| Compound | Space group | Case | Theory | Remark | Result |
|---|---|---|---|---|---|
| cubic Rb₂O(111)/monoclinic BiO₂(100) | - | - | ML-r2SCAN+rVV10 | this method failed a lab check | separation work 1.1 J/m^2 |
| interface of SrₓPb₁₋ₓSnO₃ (x = 0.5) with CaSnO₃, strained to BaSn₀.₅Ge₀.₅O₃ (001) | - | - | an ML model of a dielectric-dependent hybrid + SOC | this method failed a lab check | CBO (CaSnO₃ − Sr₀.₅Pb₀.₅SnO₃) 0.2 eV |
| tetragonal Ga₂AsP(100) [zincblende (110)]/chalcopyrite CuInTe₂(001), coincidence cell 2 | - | - | ML-r2SCAN+rVV10 | this method failed a lab check | separation work 0.7 J/m^2 |
| Pt2Si on ZnS(001) | - | - | ML-r²SCAN | - | interface energy 1.3 J/m^2 |
| melt-quenched amorphous silicon-antimony-tellurium-sulfur (8 at.% Si, 12 at.% Sb, 57 at.% Te and 23 at.% S) | - | - | ML-HSE | a learned potential made the glass | estimated bandgap energy with band tails omitted 1.5 eV |
| rhombohedral AlF₃(101̄1)/cubic PbSe(111) | - | - | ML-r2SCAN+rVV10 | this method failed a lab check | separation work 0.3 J/m^2 |
| a-ZrO₂/crystalline MoV interface | - | - | ML-r²SCAN | a learned potential made the glass | unrelaxed Wad 3.2 J/m^2 |
| melt-quenched amorphous Zn₂₅.₇Si₉.₂W₅.₂O₅₉.₈ | - | - | ML-r2SCAN+rVV10 | a learned potential made the glass | mass density 5.0 g/cm3 |
| Sr₄CaO₅ | I4/m | substitutional F on the O site | ML-r2SCAN with HSE06 band edges | further charges may be stable | (+/0) charge transition level above the VBM 4.9 eV |
| Nb₃Si(2 1 0) surface | Pm3̄n | - | ML-GGA-PBEsol | - | E_surf 2.4 J/m^2 |
| Hf₂Si/H-terminated diamond(001) interface | - | - | ML-r2SCAN with HSE06 band edges | this method failed a lab check | n-type barrier height 4.7 eV |
| Ti₄Au₂N₃ | P3̄m1 | - | ML-r²SCAN | - | heat of formation -1.4 eV per atom |
| Eu₂In₂Cu₃O₁₀ | I4/mmm | - | ML-r²SCAN | - | bulk modulus 164 GPa |
| TaCr2 on ZnO(000-1) | - | - | ML-r²SCAN | - | interface energy -1.2 J/m^2 |
| Nb4Sm2Si5 | Ibam | Nb and Sm on each other's sites, charge: 0 | ML-r²SCAN | - | formation energy of a pair of neighbouring anti-site defects 2.3 eV |
| Hf₃In₃Ga₃C₈ | P6₃/mmc | - | ML-r²SCAN | - | heat of formation -0.2 eV per atom |